Estimated by a model fitted to DFT

diamond cubic Si (Fd-3m), interstitial Li next to interstitial Mn / ML-estimated HSE06 hybrid DFT / binding energy (positive if they attract) (between neutral defects): 0.49 eV
sapphire (Al2O3), Y-on-Al substitution paired with an Ag-on-Al substitution (Y_Al–Ag_Al) / ML-predicted HSE06 hybrid DFT / binding energy (positive if they attract) (Ag_Al(+1) + Y_Al(0) → Ag_Al–Y_Al(+1)): 0.49 eV
zinc-blende Si0.5Ge0.5, F interstitial paired with a vanadium-on-Si substitution, ordered alloy / ML-HSE06 hybrid DFT / binding energy (positive if they attract) (vanadium_Si(0) + F_i(+1) → vanadium_Si–F_i(+1)): 0.49 eV
low quartz (SiO2), Na interstitial paired with a Sc-on-Si substitution (Na_i–Sc_Si) / ML-predicted HSE06 hybrid DFT / binding energy (positive if they attract) (between neutral defects): 7.32 eV
cubic Y2O3, native O interstitial paired with an As-on-O substitution (O_i–As_O) / ML-predicted HSE06 hybrid DFT / binding energy (positive if they attract) (As_O(+1) + O_i(0) → As_O–O_i(+1)): 4.02 eV
tetragonal SrTiO3 (I4/mcm), Li on Sr's site next to Y on Ti's site / estimated HSE06 hybrid DFT / binding energy (positive if they attract) (Li_Sr(-1) + Y_Ti(-1) → Li_Sr–Y_Ti(-2)): 0.12 eV
monoclinic HfO2, Li interstitial paired with a H interstitial (Li_i–H_i) / ML-estimated HSE06 hybrid DFT / binding energy (positive if they attract) (H_i(+1) + Li_i(+1) → H_i–Li_i(+2)): -0.09 eV
rutile SnO2 (P42/mnm), vacancy of Sn next to interstitial Cl / ML-HSE06 hybrid DFT / binding energy (positive if they attract) (v_Sn(0) + Cl_i(+2) → v_Sn–Cl_i(+2)): 2.51 eV